1L-BiOBr/Y(10-10); ML-r2SCAN+rVV10; unrelaxed work of adhesion 2.04 J/m²
PbSn3(PO4)4 (space group P21); ML-r2SCAN+U, with HSE06's ε∞; static εr 13.7
tetragonal SrIn4Zn2Ge4 (space group I-42m, No. 121); ML-DFT-r2SCAN; bulk modulus K 51.1 GPa
As2S3(010) covered by AgBr(100); ML-r2SCAN+rVV10 (remark: this method failed a lab check); interface separation energy 0.38 J/m²
monoclinic In2UCl4F2 (space group C2/m, No. 12); ML-r2SCAN+rVV10 and HSE06; static εr 15.3
MoB2(01-12) covered by RuGa2(001); ML-r2SCAN+rVV10 (remark: this method failed a lab check); interface separation energy 3.46 J/m²
Al3Ir–a-HfO2 interface; ML-DFT-r2SCAN (remark: a learned potential made the glass; this method failed a lab check); effective work function 3.48 eV
rhombohedral Bi2Se2S (space group R3m, No. 160), F-for-Se substitution; ML-DFT-HSE06 (remark: further charges may be stable); (+1/0) defect level above the top of the valence band 1.10 eV
amorphous Si87La7Y6 oxynitride with 22% N; ML-DFT-HSE06 (remark: a learned potential made the glass); predicted electronic band gap taking tail states into account 4.69 eV
tetragonal AgAuBeSiTe4 (space group I-4, No. 82), interstitial Ni; an ML model of the study of a defect (r2SCAN+rVV10, against HSE06's band edges) (remark: further charges may be stable); E_form (mid-gap Fermi level, growth conditions favoring the defect) 1.60 eV
amorphous 44.7SiO2–43.6HfO2–11.7Al2O3 (mol%); ML-DFT-r2SCAN (remark: a learned potential made the glass); low-frequency dielectric constant 9.1
rhombohedral ZnNi2MoO6 (space group R3, No. 146); ML-DFT-HSE06; predicted Eg 2.96 eV
Si1−xGex (x = 0.71875)/Sn on GaAs(110); ML-HSE06+SOC (remark: this method failed a lab check); electron barrier from Si0.28125Ge0.71875 into Sn -0.18 eV
GeReF6 (space group R-3), (01-12) surface, from the bulk band edges; ML-DFT-HSE06; VBM depth below vacuum 7.56 eV
Sb impurity in W at T = 600 K; ML-DFT-r2SCAN; ΔG_seg at grain boundaries -1.84 eV
a-Si58N27H15 (2.024 g/cm3); ML-r2SCAN+rVV10 (remark: a learned potential made the glass); formation energy per atom (E_form) -0.31 eV atom⁻¹
NSi (space group C2/m); ML-DFT-HSE06; predicted Eg 2.78 eV
monoclinic Ge2SeS (space group P21/m, No. 11), As-for-Ge substitution, at the allowed chemical potentials that minimize its formation energy; ML-r2SCAN+rVV10 with HSE06 band edges (remark: further charges may be stable); defect formation energy at mid-gap 1.11 eV
GaAs/In0.1875Al0.25Ga0.5625As0.25Sb0.75 on InAs0.75P0.25(110); ML-HSE06+SOC (remark: this method failed a lab check); electron barrier from GaAs into In0.1875Al0.25Ga0.5625As0.25Sb0.75 0.88 eV
Ca10Te2PbS9 (space group P-1); ML-r2SCAN+rVV10; mh 1.18 mₑ
Mg2CdFeO4 (space group P2/m); ML-HSE06+D3; predicted Eg 1.75 eV
Ba0.5Sr0.5Hf0.25Sn0.75O3/LaGaxIn1−xO3 (x = 0.5) on SrTiO3(001); an ML model of a dielectric-dependent hybrid+SOC (remark: this method failed a lab check); hole barrier from Ba0.5Sr0.5Hf0.25Sn0.75O3 into LaGa0.5In0.5O3 -0.61 eV
tetragonal K3Sb2Br6 (space group I4/mmm, No. 139); ML-DFT-r2SCAN; G 7.0 GPa
tetragonal Y2IrAl7Ge4 (space group P-421m, No. 113); ML-DFT-r2SCAN; E_form -0.53 eV atom⁻¹